## tetragonal RhGa7As2 in I4/mmm, No. 139
ML-r2SCAN meta-GGA results
plasmonic quality −ε1/ε2 at 633 nm: 0.16

## orthorhombic BeAg11Mg4 in Amm2, No. 38
ML-r2SCAN meta-GGA results
plasmonic quality −ε1/ε2 at 633 nm: 3.73